To the reader: each result here is what a machine-learned model estimates the named functional would give, not a calculation or measurement. Some random noise has been added.

Within the surrogate r2SCAN+rVV10 approximation, the separation energy per unit area (after relaxation, impurity kept on the side that minimizes the energy) for tungsten trioxide (001) covered first with 4.6 atoms of B per square nanometre and then with osmium (0001) (remark: this method failed a lab check: a work of adhesion's change between two substrates) takes the value 1.3 J m-2.
For the work of adhesion (energy per area to part the interface into relaxed surfaces, leaving the impurity where the energy is lower) for the osmium (0001)/C-ended tungsten carbide (0001) boundary decorated with 3/4 ML of B (remark: this method has passed no lab check, and failed one on pairs that react), the surrogate r2SCAN+rVV10 value is about 3.0 J m-2.
Question: For the complex formed when an extra Cu atom between lattice sites joins a vacancy decorated with two Zn on adjacent substitutional sites in germanium, what is the interstitial trapping energy (energy before capture minus energy after, neutral charge states throughout) in surrogate DFT-HSE06? Answer: 2.5 eV.
For the interfacial segregation energy for the Al_Si substitutional defect at the junction of niobium dihydride (relaxed from COD 9009022) and silicon (110) (remark: an idealized interface), the surrogate DFT-r2SCAN value is -1.2 eV.
The pairing energy (neutral pair from neutral constituents, positive if bound) obtained with surrogate DFT-HSE06 for the (Pd_i–N_Ge) defect complex in zincblende Si0.5Ge0.5 (No. 216, alloy with ordered site occupancy) is 1.32 eV.
This section concerns the Bi-on-Si substitution at an interface site in the CuZn/silicon (111) stack (remark: an idealized interface), whose segregation energy (final minus initial energy as the dopant leaves the semiconductor interior for the best interface site) in surrogate DFT-r2SCAN is -1.4 eV.
According to surrogate DFT-r2SCAN, the segregation energy (best interface site versus semiconductor bulk, negative values favour pile-up) for the Pd3Sn (relaxed from COD 9004160)/SiGe (001) interface with interstitial Ag (remark: an idealized interface) equals -1.1 eV.
We consider the vacancy-centred AsZn2V cluster in diamond cubic Si, for which the surrogate DFT-HSE06 total binding energy (energy released on assembling the neutral cluster from isolated neutral defects) is 5.48 eV.
This section concerns Mo-ended trimolybdenum silicide (001) covered first with Si at a coverage of 0.62 ML and then with cobalt aluminide (110) (remark: not checked against measurements), whose work of separation after relaxation in surrogate DFT-r2SCAN is 3.3 J m-2.
The relaxed interfacial work of separation that surrogate DFT-r2SCAN assigns to an interface holding an amount of O equivalent to 1/4 ML between ruthenium (0001) and β-silicon nitride-structured silicon nitride (10-10) (remark: not checked against measurements) is about 0.97 J m-2.
The surrogate DFT-r2SCAN data give the best-site segregation energy (interface minus semiconductor interior) for an extra B atom between lattice sites at an interface site in the Yb3Si5/germanium (001) stack (remark: an idealized interface) as -1.3 eV.
If surrogate DFT-HSE06 is used for the BeAlV cluster in Si (remark: all defects neutral), the resulting total binding energy is 3.0 eV.
For nickel at a substitutional site paired with the iron interstitial (Ni_Ge–Fe_i) in α-Ge, surrogate DFT-HSE06 gives the binding energy (positive if they attract) (between neutral defects) as 1.4 eV.
Question: For an aluminum–manganese defect pair (Alᵢ–Mn_Si) in diamond cubic silicon, what is the pairing energy (isolated defects minus complex) for neutral defects in surrogate DFT-HSE06? Answer: 2.6 eV.
